# Learned estimates of DFT results for materials that may not exist

| Formula | Symmetry | System | Method | Remark | Result |
|---|---|---|---|---|---|
| monoclinic As1 Fe1 O6 Zn2 | C2/c, #15 | 300 K | ML-r2SCAN meta-GGA | - | phonon frequency below which 50% of the heat is carried 59.9 1/cm |
| tetragonal La2 P1 Sn2 Y2 | I4/mmm, #139 | - | ML-r2SCAN meta-GGA | - | resistivity–mean free path product along the best axis 31.2 ×10⁻¹⁶ Ω m² |
| cubic Ga5 Lu3 O12 | Ia-3d, #230 | manganese substituting for gallium, under the most favorable growth conditions for the defect | ML-r²SCAN with HSE06 band edges | further charges may be stable | ΔEf(q = 0) with the Fermi energy at the VBM 0.91 eV |
| tetragonal Ag1 Ge1 Li1 S4 Sr1 | I-4, #82 | - | ML-r2SCAN meta-GGA | - | single-crystal elastic constant C33 63 GPa |
| tetragonal Ir1 Rh4 Si1 W2 | P4/mmm, #123 | - | ML-r2SCAN meta-GGA | - | ΔEf with SOC -0.31 eV/atom |
| orthorhombic B2 Ni6 P1 | Immm, #71 | - | ML-r2SCAN meta-GGA | - | imaginary part of the interband dielectric function at 0.75 eV 54 |
| orthorhombic Fe1 In6 Rh5 | Immm, #71 | - | ML-r2SCAN meta-GGA | - | single-crystal elastic constant C66 76.4 GPa |
| tetragonal Br1 F5 Fr2 Mo1 | I4mm, #107 | - | ML-r²SCAN+rVV10 | - | in-plane electron effective mass m*ab 24.5 m_0 |
| La2HfGa3 | P4/mmm | - | ML-r2SCAN meta-GGA | - | absorption cross section per particle volume (C_abs/V) for a small sphere immersed in water, 700 to 1350 nm 3.74 μm²/μm³ |
| Na2NiCl4 | Cmmm | - | ML-r²SCAN+U | - | splitting between the lowest CB and the next like-spin CB 0.05 eV |
| tetragonal Fe3 Ga1 Na4 O8 | P-4m2, #115 | - | ML-r²SCAN+U | - | energy gain of the FM state over the most stable alternative spin configuration -240 meV per magnetic atom |
| rhombohedral Ge7 In1 Mo1 Nb21 V42 | R3m, #160 | - | ML-r2SCAN meta-GGA | - | single-crystal elastic constant C44 67.8 GPa |
| (130) orthorhombic Rh4 S2 Te1 surface | Cmcm, #63 | - | ML-r2SCAN meta-GGA | - | mean tensile surface stress (τ11 + τ22)/2 1.32 N/m |
| orthorhombic Ag3 Ca1 Cu2 P9 Si1 | Pmma, #51 | - | ML-r2SCAN meta-GGA | - | energy gain of the FM state over the most stable alternative spin configuration -4 meV per magnetic atom |
| trigonal Ba2 Ge7 Lu2 Pt2 Rh3 | P3m1, #156 | - | ML-r2SCAN meta-GGA | - | Poisson's ratio 0.322 |
| hexagonal H1 Na1 O4 Sr3 | P6_3/m, #176 | - | ML-r2SCAN meta-GGA | - | highest lattice vibrational frequency 2360 1/cm |